Properties predicted by machine learning for possibly hypothetical materials (not simulated directly).

When ordered MoAlGe0.5Si0.5 (space group #99) is calculated with ML-r²SCAN, the density is 6.62 g/cm³.

We ran ML-r2SCAN+rVV10 on In4Al8Y3Nd9S24 (space group #166) and found that its density is 4.17 g/cm³.

We ran ML-HSEsol on Bi4C4PH12ClF12 (space group #216) and found that its density is 4.70 g/cm³.

When Hg2MgSb2 (space group #164) is calculated with ML-optB86b-vdW, the density is 8.25 g/cm³.